Estimates for ideal, clean interfaces

According to ML-estimated r2SCAN+rVV10, cubic LaRh2 (111) on a CsCl-type VTc (110) substrate has a work of separation W_sep of 3.13 J m-2.

At the ML-estimated r2SCAN+rVV10 level, orthorhombic FeAl6 (111) on a cubic TmAu (100) substrate shows a work of separation W_sep of 2.88 J m-2.

At the ML-estimated r2SCAN+rVV10 level, orthorhombic CaAg (001) on a cubic BaF2 (111) substrate (remark: this method failed a lab check: work of separation) shows a work of separation W_sep of 0.69 J m-2.

According to ML-estimated r2SCAN+rVV10, orthorhombic YGe (010) on a cubic LaS (100) substrate has a work of separation W_sep of 1.14 J m-2.

At the ML-estimated r2SCAN+rVV10 level, the NiSi (210)/Ag (001) interface (remark: this method has passed no lab check, and failed one on pairs that react) shows a work of separation W_sep of 2.24 J m-2.

At the ML-estimated r2SCAN+rVV10 level, body-centered cubic Mo (110) on a rhombohedral B6As (10-11) substrate (remark: this method failed a lab check: work of separation) shows a work of separation W_sep of 4.22 J m-2.

According to ML-estimated r2SCAN+rVV10, TiSi2 (111) (Fddd) on a CsCl-type TbMg (111) substrate has a work of separation W_sep of 2.67 J m-2.

At the ML-estimated r2SCAN+rVV10 level, cubic VN (100) on a hexagonal PtSb (10-11) substrate shows a work of separation W_sep of 1.43 J m-2.

According to ML-estimated r2SCAN+rVV10, cubic Pd3Sn (111) on a hexagonal CuS (0001) substrate has a work of separation W_sep of 1.58 J m-2.

At the ML-estimated r2SCAN+rVV10 level, orthorhombic Pd7Se4 (010) on a sillenite-type Bi12GeO20 (110) substrate (remark: this method failed a lab check: work of separation) shows a work of separation W_sep of 1.02 J m-2.

At the ML-estimated r2SCAN+rVV10 level, cubic ZrC (100) on a tetragonal SrMoO4 (001) substrate (remark: this method failed a lab check: work of separation) shows a work of separation W_sep of 0.73 J m-2.

According to ML-estimated r2SCAN+rVV10, tetragonal AgAuF4 (100) on a chalcopyrite CaGeN2 (001) substrate has a work of separation W_sep of 2.2 J m-2.

According to ML-estimated r2SCAN+rVV10, orthorhombic Cr3C2 (001) on a hexagonal Ru2B3 (10-10) substrate has a work of separation W_sep of 5.19 J m-2.

At the ML-estimated r2SCAN+rVV10 level, cubic Mo3Ge (100) on a tetragonal ZnGa2Se4 (100) substrate (remark: this method failed a lab check: work of separation) shows a work of separation W_sep of 2.05 J m-2.

At the ML-estimated r2SCAN+rVV10 level, hexagonal LaGa2 (10-12) on a hexagonal AuSn (10-10) substrate shows a work of separation W_sep of 2.02 J m-2.

At the ML-estimated r2SCAN+rVV10 level, Fd-3m HfW2(111) on P63mc BeO(0001)B (remark: this method failed a lab check: work of separation) shows a work of separation W_sep of 3.03 J m-2.

At the ML-estimated r2SCAN+rVV10 level, P213 CoSi(111) on Fd-3m LaMg2(111) shows a work of separation W_sep of 3.72 J m-2.

According to ML-estimated r2SCAN+rVV10, cubic KMgF3 (110) on a trigonal CaI2 (0001) substrate has a work of separation W_sep of 0.22 J m-2.

At the ML-estimated r2SCAN+rVV10 level, cubic NiMnSb (110) on a matlockite-type NdOCl (001) substrate (remark: this method failed a lab check: work of separation) shows a work of separation W_sep of 0.48 J m-2.

At the ML-estimated r2SCAN+rVV10 level, orthorhombic BaZnOS (010) on a defect chalcopyrite ZnIn2Te4 (001) substrate shows a work of separation W_sep of 0.46 J m-2.

At the ML-estimated r2SCAN+rVV10 level, the VSi2 (0001)/Co (0001) interface (remark: this method has passed no lab check, and failed one on pairs that react) shows a work of separation W_sep of 4.43 J m-2.

According to ML-estimated r2SCAN+rVV10, P4/nmm NdOCl(001) on P63/mmc CuScO2(11-20) has a work of separation W_sep of 0.54 J m-2.

According to ML-estimated r2SCAN+rVV10, cubic ScSb (100) on a tetragonal AuI (001) substrate (remark: this method failed a lab check: work of separation) has a work of separation W_sep of 0.37 J m-2.

At the ML-estimated r2SCAN+rVV10 level, P6/mmm FeSn(10-10) on Cmcm VB(010) shows a work of separation W_sep of 3.35 J m-2.

According to ML-estimated r2SCAN+rVV10, face-centered cubic Rh (110) on a rhombohedral RbTmO2 (10-14) substrate (remark: this method failed a lab check: work of separation) has a work of separation W_sep of 1.62 J m-2.

At the ML-estimated r2SCAN+rVV10 level, cubic LaH2 (110) on a MgCu2-type ScNi2 (110) substrate shows a work of separation W_sep of 2.29 J m-2.

At the ML-estimated r2SCAN+rVV10 level, trigonal Ti3O (10-11) on a ζ-Fe2N-type V2C (110) substrate shows a work of separation W_sep of 4.94 J m-2.

At the ML-estimated r2SCAN+rVV10 level, oP10-CrB4 (001) on a hexagonal Ti2InN (0001) substrate shows a work of separation W_sep of 5.33 J m-2.

According to ML-estimated r2SCAN+rVV10, tetragonal TiAl (110) on a t-ZrO2 (001) substrate (remark: this method failed a lab check: work of separation) has a work of separation W_sep of 1.71 J m-2.

At the ML-estimated r2SCAN+rVV10 level, Cmcm Nb2B3(010) on Fm-3m SrTe(100) (remark: this method failed a lab check: work of separation) shows a work of separation W_sep of 1.16 J m-2.

At the ML-estimated r2SCAN+rVV10 level, tetragonal NbAs (001) on a hexagonal BaAg5 (11-21) substrate shows a work of separation W_sep of 2.31 J m-2.

At the ML-estimated r2SCAN+rVV10 level, orthorhombic Ru5Si3 (110) on a rhombohedral Ni3S2 (01-12) substrate shows a work of separation W_sep of 3.69 J m-2.